Crystal  Symmetry  Theory  m*_DOS (electrons) [m_0]
CaMnO2  P21/m  ML-r2SCAN+U  0.40